Estimated by a model fitted to DFT

The first-neighbour pair formed by an interstitial Cu atom and a single K atom replacing Ti in anatase (TiO2) was studied in estimated HSE06, where its Fermi-level-dependent binding energy at the conduction band's bottom equals 0.48 eV. Within ML-estimated HSE06, the first-neighbour pair formed by the Cu_i defect and an extra Cr atom between lattice sites in SiGe, ordered as zinc blende (the real alloy is random) is found to have a binding energy when E_F lies at mid-gap of 0.34 eV. Within estimated HSE06, an extra, interstitial Li atom beside Y on the Ga site in wurtzite GaN (P63mc) is found to have a pair binding energy (Y_Ga(0) + Li_i(+1) → Y_Ga–Li_i(+1)) of 0.11 eV. The B-on-Al substitution next to the O monovacancy in alpha-Al2O3 (R-3c) was studied in ML-predicted HSE06, where its association energy for B_Al(0) + v_O(0) → B_Al–v_O(0) equals 0.44 eV.